Calculated results with some random noise added

With approximate HSE06, we obtain for the F_O-Ge_Zr pair in monoclinic ZrO2 a reaction energy gain for F_O(+1) + Ge_Zr(-2) → F_O–Ge_Zr(-1) of 1.06 eV.

Calculations on the first-neighbour pair formed by substitutional Si on the N site and Mg occupying one Si site in β-Si3N4 with approximate HSE06 yield a binding energy (positive if they attract) (Mg_Si(-2) + Si_N(-1) → Mg_Si–Si_N(-3)) of -0.93 eV.

Calculations on C occupying one As site immediately neighbouring substitutional Se on the As site in zinc-blende GaAs with approximate HSE06 yield a fixed-charge binding energy for C_As(-1) + Se_As(+1) → C_As–Se_As(0) of 0.09 eV.

With approximate HSE06, we obtain for Sn occupying one C site and Sn at a site normally held by C on neighbouring sites in diamond (remark: Sn_C–Sn_C(-2) may not be converged) a binding energy with the Fermi level at the conduction band's bottom of -3.27 eV.

With approximate HSE06, we obtain for germanium replacing an indium atom paired with a Mo_In substitution in c-In2O3 a binding energy (attraction positive) for Ge_In(+1) + Mo_In(+2) → Ge_In–Mo_In(+3) of -0.24 eV.

With approximate HSE06, we obtain for C on the Si site next to Sn at a Si site in α-quartz SiO2 (remark: the host may rearrange around C_Si–Sn_Si(-1)) a pair binding energy (C_Si(0) + Sn_Si(-1) → C_Si–Sn_Si(-1)) of 0.84 eV.

Calculations on Ca on Ga's site next to Fe on Ga's site in monoclinic Ga2O3 with approximate HSE06 yield a binding energy of the neutral pair of 0.68 eV.

Calculations on one O atom in place of a host S atom directly beside substitutional Cl on the S site in 2H-WS2 with approximate HSE06 yield a binding energy (positive if they attract) (Fermi level at the conduction band's bottom) of 0.01 eV.

Calculations on a germanium atom occupying a silicon site next to substitutional oxygen on the carbon sublattice in 4H-SiC with approximate HSE06 yield a binding energy of the neutral pair of 0.22 eV.

With approximate HSE06, we obtain for Se substituting for P in the first coordination shell of a single O atom replacing P in zinc-blende InP (remark: the host may rearrange around O_P–Se_P(0)) a charge-neutral pair binding energy of 0.84 eV.

With approximate HSE06, we obtain for In on Cd's site next to Na on Cd's site in zinc-blende CdTe a fixed-charge binding energy for In_Cd(+1) + Na_Cd(-1) → In_Cd–Na_Cd(0) of 0.02 eV.

With approximate HSE06, we obtain for substitutional Cd on the Ga site in the first coordination shell of Mg occupying one Ga site in α-GaN a charge-neutral pair binding energy of 0.29 eV.

With approximate HSE06, we obtain for a vacancy left by a missing S atom next to Cl substituting for S in zinc-blende ZnS a fixed-charge binding energy (q = +3) of -1.09 eV.

Calculations on the Zn-on-Al substitution next to a vacant Al site in α-Al2O3 with approximate HSE06 (remark: Zn_Al–v_Al(+2) can rearrange into a lower defect; Zn_Al–v_Al can rearrange into a lower defect; v_Al(+2) can rearrange into a lower defect; the host may rearrange around v_Al(+2); v_Al can rearrange into a lower defect) yield a binding energy of the +2 complex of 0.08 eV.

Calculations on Sb occupying one Si site next to one N atom in an interstitial position in Si-I with approximate HSE06 yield an association energy for Sb_Si(+1) + N_i(-1) → Sb_Si–N_i(0) of 0.4 eV.

With approximate HSE06, we obtain for a complex of Ge replacing an Al atom and Hf at an Al site in wurtzite AlN a binding energy of the pair in charge state 0 of 1.2 eV.

Calculations on the N_O-N_O pair in hafnon, HfSiO4 with approximate HSE06 yield a binding energy (attraction positive) for N_O(0) + N_O(+1) → N_O–N_O(+1) of 2.7 eV.

Calculations on Ga replacing a Zn atom next to an O vacancy in wurtzite ZnO [P63mc] with approximate HSE06 yield a binding energy (positive if they attract) (between neutral defects) of -0.3 eV.

Calculations on Ca on Y's site next to F on O's site in bixbyite Y2O3 with approximate HSE06 (remark: the host may rearrange around Ca_Y(+1)) yield a binding energy (positive if they attract) (Fermi level at the host's own trapped hole's level) of -0.14 eV.

Calculations on a nearest-neighbor pair of an As_Ge substitution and Al on the Ge site in rutile GeO2 with approximate HSE06 yield a binding energy (positive if they attract) (Fermi level at mid-gap) of 0.42 eV.

Calculations on a complex of Y on the La sublattice and the O monovacancy at nearest-neighbour separation in hexagonal La2O3 with approximate HSE06 yield a binding energy associated with Y_La(0) + v_O(+2) → Y_La–v_O(+2) of 0.74 eV.

With approximate HSE06, we obtain for the V_B defect and O substituting for N side by side in cubic BN a complex binding energy for total charge -1 of 4.06 eV.

With approximate HSE06, we obtain for La on Zr's site next to a vacancy of O in Hf0.5Zr0.5O2 in hafnia's polar orthorhombic form, with Hf and Zr in alternate (001) planes (remark: the host may rearrange around La_Zr(+2)) an equilibrium binding energy at the host's own trapped hole's level of 0.19 eV.

With approximate HSE06, we obtain for substitutional N on the O sublattice paired with N replacing an O atom in polar orthorhombic HfO2 [Pca21] a complex binding energy, N_O(+1) + N_O(+1) → N_O–N_O(+2) of 2.89 eV.

Calculations on the F-on-S substitution and the W_Mo substitutional defect side by side in bulk 2H-MoS2 with approximate HSE06 yield an association energy for F_S(-1) + W_Mo(0) → F_S–W_Mo(-1) of -0.06 eV.

With approximate HSE06, we obtain for a nearest-neighbor pair of a Zn_Ga substitution and substitutional Sn on the Ga sublattice in InGaZnO4 [P2/m] (an ordered alloy) a complex binding energy with E_F at the conduction band's bottom of 0.58 eV.

Calculations on the 1NN complex of Cl at a site normally held by Te with an interstitial H atom in zinc-blende ZnTe with approximate HSE06 yield a fixed-charge binding energy (q = 0) of 1.08 eV.

Calculations on the nearest-neighbour configuration of an interstitial O atom and interstitial O in germanium with approximate HSE06 yield a neutral-state association energy of 0.16 eV.

With approximate HSE06, we obtain for C on the As site next to interstitial H in B3 AlAs a binding energy in the neutral charge state of 2.94 eV.

With approximate HSE06, we obtain for Na on Mg's site next to Sc on Mg's site in rock-salt MgO a binding energy (Fermi level at the valence band's top) of 0.3 eV.

Calculations on a complex of Zn at a Ga site and substitutional Zn on the Ga sublattice in cubic GaSb with approximate HSE06 yield an equilibrium binding energy at the conduction band's bottom of -0.36 eV.